Estimated by a model fitted to DFT

Compound, Functional, Work per unit area to separate the interface into two free surfaces [J m⁻²]
Pt2Si3(10-10) deposited on Pd3Te2(010), ML-predicted r2SCAN+rVV10, 2.03
Co3O4(110) deposited on YScO3(001), ML-predicted r2SCAN+rVV10, 2.64
I4/mcm Hf2Ge(101) on I-4 Ni3P(110), ML-predicted r2SCAN+rVV10, 3.29
Fm-3m NdTe(100) on Pm-3m ScRh3(100), ML-predicted r2SCAN+rVV10, 2.85